Estimates for ideal, clean interfaces

We ran surrogate r²SCAN+rVV10 on HfIr3 (111) on a MgCu2 (111) substrate and found that its work of separation is 4.11 J/m².
We ran surrogate r²SCAN+rVV10 on Si (111) on a Ca2ZnN2 (110) substrate and found that its work of separation is 2.44 J/m².
When RhSi (111) on a Li (110) substrate is calculated with surrogate r²SCAN+rVV10, the work of separation is 2.63 J/m².
We ran surrogate r²SCAN+rVV10 on HfB12 (110) on a Ni3Se2 (01-12) substrate and found that its work of separation is 2.27 J/m².
When P4/nmm BiOCl(001) on Pnma Ba3GeO(010) is calculated with surrogate r²SCAN+rVV10, the work of separation is 0.73 J/m².
We ran surrogate r²SCAN+rVV10 on Fd-3m ZrMo2(100) on Fd-3m Bi2Ir2O7(100) and found that its work of separation is 5.56 J/m².
When CaMg2As2 (10-11) on an ilmenite-type CaSnO3 (01-12) substrate is calculated with surrogate r²SCAN+rVV10, the work of separation is 1.15 J/m².
We ran surrogate r²SCAN+rVV10 on P63/mmc AuSn(10-11) on F-43m GaSb(100) (remark: this method failed a lab check: work of separation) and found that its work of separation is 1.16 J/m².
We ran surrogate r²SCAN+rVV10 on YI3 (0001) on a Fe2O3 (0001) substrate and found that its work of separation is 0.31 J/m².
When Ca (001)/VN (001) (rock salt structure) is calculated with surrogate r²SCAN+rVV10 (remark: this method has passed no lab check, and failed one on pairs that react), the work of separation is 1.47 J/m².
When YGe (010) on a Ti2AlN (10-10) substrate is calculated with surrogate r²SCAN+rVV10, the work of separation is 1.58 J/m².
When Cd (0001) on a SrAg5 (0001) substrate is calculated with surrogate r²SCAN+rVV10, the work of separation is 1.72 J/m².